Surrogate-model predictions

{"formula": "LuPd(111) (Pm3̄m) with a MgCu₂(111) (Fd3̄m) overlayer", "xc": "ML-predicted r²SCAN+rVV10", "work of separation [J/m²]": 3.43}
{"formula": "LaSeF(0001) (P6₃/mmc) with a Bi₂Te₃(0001) (R3̄m) overlayer", "xc": "ML-predicted r²SCAN+rVV10", "work of separation [J/m²]": 0.31}
{"formula": "Pm-3m TbZn(110) on P4/mbm V3B2(110)", "xc": "ML-predicted r²SCAN+rVV10", "work of separation [J/m²]": 3.57}
{"formula": "CoPt(001) (P4/mmm) with a Nb₄N₅(001) (I4/m) overlayer", "xc": "ML-predicted r²SCAN+rVV10", "work of separation [J/m²]": 2.73}
{"formula": "P63/mmc La(0001) on I41/amd Sn(100)", "xc": "ML-predicted r²SCAN+rVV10", "work of separation [J/m²]": 2.19}
{"formula": "fluorite-structured BaF₂(111) with a Pt₃Sn(111) overlayer", "xc": "ML-predicted r²SCAN+rVV10", "remark": "this method failed a lab check: a work of adhesion's change between two substrates", "work of separation [J/m²]": 0.51}
{"formula": "Im-3m Mo(111) on Im-3m Na(111)", "xc": "ML-predicted r²SCAN+rVV10", "work of separation [J/m²]": 1.48}
{"formula": "Cu₂HgSiTe₄(001) (I4̄2m) with a CoO(100) (Fm3̄m) overlayer", "xc": "ML-predicted r²SCAN+rVV10", "work of separation [J/m²]": 0.88}
{"formula": "TbMg(111) (Pm3̄m) with a NbAs₂(001) (C2/m) overlayer", "xc": "ML-predicted r²SCAN+rVV10", "work of separation [J/m²]": 3.33}
{"formula": "ZnAs(001) (Pbca) with a Ta(110) (Im3̄m) overlayer", "xc": "ML-predicted r²SCAN+rVV10", "remark": "this method failed a lab check: work of separation", "work of separation [J/m²]": 2.68}
{"formula": "R-3m Y2C(10-14) on P4/nmm LaOBr(001)", "xc": "ML-predicted r²SCAN+rVV10", "remark": "this method failed a lab check: work of separation", "work of separation [J/m²]": 0.51}
{"formula": "MgAg(110) (Pm3̄m) with an YIr₂(110) (Fd3̄m) overlayer", "xc": "ML-predicted r²SCAN+rVV10", "work of separation [J/m²]": 3.01}
{"formula": "MgSe₂(110) (Pa3̄) with an YMg(110) (Pm3̄m) overlayer", "xc": "ML-predicted r²SCAN+rVV10", "remark": "this method failed a lab check: work of separation", "work of separation [J/m²]": 2.89}
{"formula": "WN(101̄0) (P6̄m2) with an ErSb(100) (Fm3̄m) overlayer", "xc": "ML-predicted r²SCAN+rVV10", "work of separation [J/m²]": 1.23}
{"formula": "R32 Ni3Se2(10-11) on Fm-3m NdTe(100)", "xc": "ML-predicted r²SCAN+rVV10", "work of separation [J/m²]": 1.29}
{"formula": "CuRhO₂(101̄4) (R3̄m) with a HfGeO₄(112) (I4₁/a) overlayer", "xc": "ML-predicted r²SCAN+rVV10", "work of separation [J/m²]": 1.65}
{"formula": "CuAu(110) (P4/mmm) with a Mg(0001) (P6₃/mmc) overlayer", "xc": "ML-predicted r²SCAN+rVV10", "work of separation [J/m²]": 2.61}
{"formula": "Nb₃Au(100) (Pm3̄n) with a VN(100) (Fm3̄m) overlayer", "xc": "ML-predicted r²SCAN+rVV10", "work of separation [J/m²]": 2.75}
{"formula": "Fm-3m BaO(100) on Pnnm FeP2(010)", "xc": "ML-predicted r²SCAN+rVV10", "work of separation [J/m²]": 0.51}
{"formula": "InS(100) (Pnnm) with a Pt(100) (Fm3̄m) overlayer", "xc": "ML-predicted r²SCAN+rVV10", "remark": "this method failed a lab check: work of separation", "work of separation [J/m²]": 1.82}
{"formula": "Ba₂ZrS₄(001) (I4/mmm) with a TiB(001) (Pnma) overlayer", "xc": "ML-predicted r²SCAN+rVV10", "remark": "this method failed a lab check: work of separation", "work of separation [J/m²]": 1.65}
{"formula": "SrTe(100) (Fm3̄m) with an Ag₂O(100) (Pn3̄m) overlayer", "xc": "ML-predicted r²SCAN+rVV10", "work of separation [J/m²]": 1.67}
{"formula": "Pnma Sr3GeO(100) on Fm-3m SrCl2(110)", "xc": "ML-predicted r²SCAN+rVV10", "work of separation [J/m²]": 0.71}
{"formula": "YSi₂(101̄0) (P6/mmm) with a LaH₂(110) (Fm3̄m) overlayer", "xc": "ML-predicted r²SCAN+rVV10", "work of separation [J/m²]": 1.48}